compound; theory; unrelaxed W_sep [J/m²]
monolayer ZrS3 on Mo(110); ML-r²SCAN+rVV10; 4.97
AuAl2(111)/Sb2Te3 monolayer; ML-r²SCAN+rVV10; 0.79
graphite/BiOBr monolayer; ML-r²SCAN+rVV10; 0.26
CoSi2(111)/GaSe monolayer; ML-r²SCAN+rVV10; 0.32
In(001)/SnO monolayer; ML-r²SCAN+rVV10; 0.34
Td-MoTe2/MoSi2N4 monolayer; ML-r²SCAN+rVV10; 0.27
monolayer SnS2 on Pt(100); ML-r²SCAN+rVV10; 2.75
monolayer Sb2Te3 on VTe2; ML-r²SCAN+rVV10; 0.27
monolayer MoTe2 on NiTe2; ML-r²SCAN+rVV10; 0.31
As(01-12)/PdSe2 monolayer; ML-r²SCAN+rVV10; 0.35
TaC(100)/MoS2 monolayer; ML-r²SCAN+rVV10; 0.79
PdTe2/SnSe2 monolayer; ML-r²SCAN+rVV10; 0.29
As(0001)/h-BN monolayer; ML-r²SCAN+rVV10; 0.24
monolayer GaTe on TaN(100); ML-r²SCAN+rVV10; 1.34
Cu(111)/α-In2Se3 monolayer (tetrahedral In down); ML-r²SCAN+rVV10; 0.70
TiN(100)/GeS monolayer; ML-r²SCAN+rVV10; 0.81
Pt3Sn(111)/MoS2 monolayer; ML-r²SCAN+rVV10; 0.94
monolayer HfSe2 on VTe2; ML-r²SCAN+rVV10; 0.27
Ru(10-11)/MoSSe monolayer (S side down); ML-r²SCAN+rVV10; 1.85
Pd(111)/Sb2Te3 monolayer; ML-r²SCAN+rVV10; 1.89
Sc(0001)/Bi2Te3 monolayer; ML-r²SCAN+rVV10; 3.70
1T-TaSe2/GaS monolayer; ML-r²SCAN+rVV10; 0.26
monolayer PtSe2 on Ag(111); ML-r²SCAN+rVV10; 0.90
RuO2(110)/SnSe2 monolayer; ML-r²SCAN+rVV10; 0.38
Bi(01-12)/MoSe2 monolayer; ML-r²SCAN+rVV10; 0.36
monolayer BiOI on HfTe2; ML-r²SCAN+rVV10; 0.21
Zr(0001)/HfSe2 monolayer; ML-r²SCAN+rVV10; 2.17
RuO2(110)/phosphorene monolayer; ML-r²SCAN+rVV10; 2.14
Cr(110)/ZrNCl monolayer; ML-r²SCAN+rVV10; 0.88
monolayer WSSe (Se side down) on Al(100); ML-r²SCAN+rVV10; 0.37
monolayer MoSe2 on Zr(0001); ML-r²SCAN+rVV10; 2.21
monolayer ZrNCl on Ag(111); ML-r²SCAN+rVV10; 0.42